Task: estimate the ML-r2SCAN+rVV10 result for monoclinic K2Pt2SnSe4 (P2/c).
Answer: predicted energy band gap 0.8 eV

Task: estimate the ML model of a learned potential result for amorphous Ge33S7Se44Si16.
Answer: ρ_mass 3.9 g/cc

Q: What does ML-DFT-r2SCAN give for hexagonal Ca5P3H (P6_3/mcm)?
A: The formation energy from the elements is -1.3 eV/atom.

Task: estimate the ML model of the study of adsorption in HSE06+D4 (starting from r2SCAN+rVV10's structures) result for a (110)-oriented surface of orthorhombic PtZr (Cmmm).
Answer: CO adsorption energy (HSE06+D4) -1.8 eV

Task: estimate the ML-DFT-r2SCAN result for Te dissolved in Cu at 900 K.
Answer: grain boundary segregation free energy -0.9 eV

Task: estimate the ML-DFT-HSE06 result for monoclinic Si4SeS2OF8 (C2/c).
Answer: predicted energy band gap 4.8 eV

Q: What does ML-RPBE give for a (11-2)-oriented surface of monoclinic Pa2W3Si4 (P2_1/c)?
A: The energy of adsorption of OH (GGA-RPBE) is -1.4 eV.

Q: What does ML-r2SCAN and HSE06 give for Ca2NiF8 (C2/m)?
A: The static dielectric constant ε_0 is 6.2.